Neural-network predictions for known or invented materials (not simulated directly)

According to ML-DFT (r2SCAN), Hf3Sn10As15P3O3 (P-6m2) has an estimated energy gap of 0.00 eV. At the ML-DFT (r2SCAN) level, PuSc5Zn2Ag5Os2 (Cm) shows an intraband plasma frequency of 2.05 eV. At the ML-r²SCAN with HSE06 band edges level, N on O's site in In3AlO6 (R-3) (remark: further charges may be stable) shows a (+/0) thermodynamic transition level above the valence band edge of 1.20 eV. At the ML-hybrid DFT (HSE06) level, amorphous Si68Ta32 oxynitride with 6% N (remark: a learned potential made the glass) shows an estimated band gap Eg including band-tail states of 4.28 eV.